Estimates for ideal, clean interfaces

P63/mmc Mg(10-10) on Pnma Cr3C2(001)
functional: estimated r²SCAN+rVV10
work of separation: 2.76 J/m^2